| Crystal | Space group | Functional | Result |
|---|---|---|---|
| K3Se3Cl | Amm2 | ML-r²SCAN and r²SCAN+rVV10 | electronic contribution to the dielectric constant 3.6 |
| AgMnTaO4 | Imma | ML-HSE06 | electronic contribution to the dielectric constant 4.4 |
| Li2MgZnN2 | R3m | ML-r2SCAN | ε_∞ (r2SCAN) 5.5 |
| TlLaSiSe4 | P21 | ML-r2SCAN | ε_∞ (r2SCAN) 6.4 |